Estimates for ideal, clean interfaces

TiSi(001) on an AgGaTe₂(103) substrate
functional: ML-estimated r²SCAN+rVV10
remark: this method failed a lab check: work of separation
work of separation W_sep: 1.3 J m⁻²

La₂GeI₂(0001) on a GaAs(111)B substrate
functional: ML-estimated r²SCAN+rVV10
work of separation W_sep: 0.2 J m⁻²

La(001) on GeO2(110) (rutile structure)
functional: ML-estimated r²SCAN+rVV10
remark: this method failed a lab check: a work of adhesion's change between two substrates
work of separation W_sep: 2.62 J m⁻²

ScAl₃(100) on a BaNb₇O₉(001) substrate
functional: ML-estimated r²SCAN+rVV10
work of separation W_sep: 2.12 J m⁻²

I4/mmm TiAl3(001) on Fm-3m Ca(111)
functional: ML-estimated r²SCAN+rVV10
work of separation W_sep: 1.89 J m⁻²

Pmc21 InGaN2(010) [wurtzite (10-10)] on P-3m1 HfSe2(0001)
functional: ML-estimated r²SCAN+rVV10
work of separation W_sep: 0.51 J m⁻²

Cs(110) on a HfN(100) substrate
functional: ML-estimated r²SCAN+rVV10
work of separation W_sep: 0.36 J m⁻²

Ti₆Ge₅(010) on a hexagonal GaN(101̄0) substrate
functional: ML-estimated r²SCAN+rVV10
remark: this method failed a lab check: work of separation
work of separation W_sep: 2.01 J m⁻²

Cu(111)–rock salt-structured LiCl(110) interface
functional: ML-estimated r²SCAN+rVV10
remark: this method failed a lab check: a work of adhesion's change between two substrates
work of separation W_sep: 0.53 J m⁻²

MgWO₄(010) on a Ca₃BiN(100) substrate
functional: ML-estimated r²SCAN+rVV10
work of separation W_sep: 1.27 J m⁻²

Ru(0001) on a Cr₂O₃(0001) substrate
functional: ML-estimated r²SCAN+rVV10
remark: this method failed a lab check: work of separation
work of separation W_sep: 1.82 J m⁻²

Fm-3m Ir(100) on Cmcm HfGe2(001)
functional: ML-estimated r²SCAN+rVV10
work of separation W_sep: 4.63 J m⁻²